Machine-learning estimates, not calculations

- SrHg (111) (Pm-3m) grown on Tm (0001) (P63/mmc): ML-predicted r2SCAN+rVV10 work of separation (WoS) 1.9 J m-2
- Pnma IrGe(001) on P63/mmc Co(0001): ML-predicted r2SCAN+rVV10 work of separation (WoS) 3.26 J m-2